crystal & symmetry & theory & remark & estimated direct band gap with SOC [eV] \\
\hline
tetragonal Sc$_{2}$Sb$_{2}$As$_{3}$Rh$_{3}$O$_{20}$ & I4$_{1}$md & ML-r2SCAN & - & 0.8 \\
orthorhombic SnB$_{5}$O$_{7}$F$_{3}$ & Cmc2$_{1}$ & ML-HSE06 & - & 6.1 \\
trigonal CsBiMgBr$_{6}$ & P312 & ML-r2SCAN+rVV10 & - & 2.8 \\
rhombohedral LiPbF$_{3}$ & R3c & ML-HSE06 & - & 5.4 \\
orthorhombic K$_{4}$IBr$_{2}$Cl & Imma & ML-r2SCAN+rVV10 & - & 4.4 \\
tetragonal KLiHgS$_{2}$ & I$\bar{4}$m2 & ML-HSE06 & - & 1.9 \\
rhombohedral Li$_{6}$Sn$_{3}$Te$_{2}$F$_{10}$ & R$\bar{3}$c & ML-HSE06 & - & 2.7 \\
monoclinic AgBa$_{2}$Br$_{5}$ & C2/c & ML-r2SCAN+rVV10 & - & 3.4 \\
SrEu(OH)2I2 & Cm & ML-HSE06 & - & 2.5 \\
triclinic PuTl$_{2}$V$_{3}$BiRhO$_{15}$ & P1 & ML-r2SCAN & - & 0.6 \\
trigonal HoHfGe$_{7}$BiSe$_{19}$ & P321 & ML-HSE06 & 4f levels left out & 1.9 \\
monoclinic MgTaVCoIr$_{2}$Sb$_{3}$ & Cc & ML-HSE06 & - & 1.4 \\
Rb2HoErCr4O16 & P-3 & ML-HSE06 & 4f levels left out & 4.1 \\
Fr5AgSb2S & P4/mmm & ML-r2SCAN+rVV10 & - & 0.8 \\
Cs2SI6 & P21/c & ML-HSE06 & - & 1.8 \\
tetragonal BaSrF$_{4}$ & P4/mmm & ML-r2SCAN+rVV10 & - & 7.1 \\